Estimated by a model fitted to DFT

We ran ML-estimated r²SCAN+rVV10 on Fd-3m YIr2(110) on Cmcm YGe(001) and found that its work of separation is 3.09 J/m².

When hexagonal NbN(10-12) on top of orthorhombic AuSn4(001) is calculated with ML-estimated r²SCAN+rVV10, the work of separation is 2.9 J/m².